Surrogate-model predictions

We ran ML-estimated hybrid DFT (HSE06) on Ag on Hf's site next to Ti on Hf's site in monoclinic HfO2 (space group P21/c) (remark: shallow levels aren't counted) and found that its (-/0) defect level above the top of the valence band is 0.84 eV. We ran surrogate hybrid DFT (HSE06) on Be on B's site next to La on B's site in BN (space group F-43m) and found that its binding energy (> 0 is attractive) for Be_B′ + La_B^•• ⇌ (Be_B-La_B)^• is 1.69 eV. When interstitial Li next to interstitial Ni in diamond-cubic Ge (space group Fd-3m) is calculated with ML-predicted hybrid DFT (HSE06), the binding energy (> 0 is attractive) for p-type limit, EF = Ev is 0.11 eV. We ran estimated hybrid DFT (HSE06) on a lutetium substitutional on aluminum paired with an aluminum vacancy defect (LuAl–VAl) in theta-alumina (remark: shallow levels aren't counted) and found that its (0/+) defect level above the top of the valence band is 0.68 eV. We ran ML-hybrid DFT (HSE06) on carbon interstitial migration in rutile tin dioxide (space group P4_2/mnm, no. 136) (doubly positive) and found that its migration barrier is 1.47 eV. When a substitutional palladium atom paired with interstitial cobalt (Pd_Si–Co_i) in c-silicon is calculated with ML-estimated hybrid DFT (HSE06), the binding energy (> 0 is attractive) for EF = Ev + Eg/2 is 0.68 eV. When a beryllium substitutional on hafnium paired with a calcium substitutional on zirconium (BeHf–CaZr) in ordered Hf0.5Zr0.5O2 (space group Pc, no. 7) (an ordered alloy) is calculated with ML-estimated hybrid DFT (HSE06), the binding energy (> 0 is attractive) for n-type limit, EF = Ec is -0.26 eV. We ran surrogate hybrid DFT (HSE06) on Mn on Zr's site next to interstitial F in monoclinic ZrO2 (space group P21/c) and found that its binding energy (> 0 is attractive) for Mn_Zr^× + F_i′ ⇌ (Mn_Zr-F_i)′ is 0.31 eV. We ran surrogate hybrid DFT (HSE06) on a silicon substitutional on oxygen paired with a zirconium substitutional on beryllium (SiO–ZrBe) in bromellite (beryllium oxide) (remark: shallow levels aren't counted) and found that its (6+/8+) defect level above the top of the valence band is 0.4 eV. We ran ML-predicted hybrid DFT (HSE06) on Mg on C's site next to interstitial H in 4H-SiC (space group P63mc) (remark: shallow levels aren't counted) and found that its (+/2+) defect level below the bottom of the conduction band is 2.75 eV. When a phosphorus substitutional on nitrogen paired with an yttrium substitutional on gallium (PN–YGa) in wurtzite gallium nitride is calculated with ML-hybrid DFT (HSE06), the binding energy (> 0 is attractive) for P_N^• + Y_Ga^× + 4 h⁺ ⇌ (P_N-Y_Ga)^••••• is 0.24 eV. We ran ML-estimated hybrid DFT (HSE06) on Ga on O's site next to Sb on Zn's site in wurtzite ZnO (space group P63mc) (remark: shallow levels aren't counted) and found that its (0/+) defect level above the top of the valence band is 2.14 eV. When a sodium substitutional on indium paired with a silicon substitutional on indium (NaIn–SiIn) in c-indium oxide is calculated with surrogate hybrid DFT (HSE06), the binding energy (> 0 is attractive) for Na_In′ + Si_In^• ⇌ (Na_In-Si_In)^× is 1.15 eV. We ran ML-predicted hybrid DFT (HSE06) on a lithium substitutional on silicon paired with an yttrium substitutional on silicon (LiSi–YSi) in low quartz (silica) and found that its binding energy (> 0 is attractive) for neutral pair from neutral constituents is 3.28 eV. When a substitutional bismuth atom paired with a substitutional phosphorus atom (BiC–PC) in carbon (space group Fd-3m, no. 227) is calculated with surrogate hybrid DFT (HSE06), the binding energy (> 0 is attractive) for Bi_C′ + P_C^• ⇌ (Bi_C-P_C)^× is 0.49 eV. When Vac_Al-mediated Ni_Al diffusion in wurtzite aluminum nitride (space group P6_3mc, no. 186) (doubly negative) is calculated with ML-DFT (r2SCAN), the migration barrier is 2.58 eV. When a manganese substitutional on zinc paired with an indium vacancy defect (MnZn–VIn) in IGZO (space group P2/m, no. 10) (an ordered alloy) is calculated with ML-hybrid DFT (HSE06), the binding energy (> 0 is attractive) for Mn_Zn^× + Vac_In′′ ⇌ (Mn_Zn-Vac_In)′′ is 0.76 eV. We ran surrogate hybrid DFT (HSE06) on Na on Ga's site next to Na on Ga's site in beta-Ga2O3 (space group C2/m) (remark: shallow levels aren't counted) and found that its (4-/3-) defect level above the top of the valence band is 2.57 eV. We ran surrogate hybrid DFT (HSE06) on an oxygen substitutional on silicon paired with interstitial vanadium in zincblende Si0.5Ge0.5 (space group F-43m, no. 216) (an ordered alloy) and found that its binding energy (> 0 is attractive) for EF = Ev + Eg/2 is 1.65 eV. When a calcium substitutional on titanium paired with a germanium substitutional on titanium (CaTi–GeTi) in rutile (titanium dioxide) is calculated with ML-estimated hybrid DFT (HSE06), the binding energy (> 0 is attractive) for neutral pair from neutral constituents is 0.23 eV. We ran surrogate hybrid DFT (HSE06) on an aluminum substitutional on germanium paired with a silicon substitutional on germanium (AlGe–SiGe) in tetragonal germanium dioxide (remark: shallow levels aren't counted) and found that its (-/0) defect level above the top of the valence band is 0.38 eV. When C migration by the interstitial mechanism in AlAs (space group F-43m) (zinc-blende, charge +2) is calculated with estimated DFT (r2SCAN), the migration barrier is 1 eV. We ran ML-hybrid DFT (HSE06) on interstitial chlorine paired with interstitial oxygen (Cl_i–O_i) in CuAu-type In0.5Ga0.5As (an ordered alloy) and found that its binding energy (> 0 is attractive) for Cl_i′ + O_i^× ⇌ (Cl_i-O_i)′ is 0.45 eV.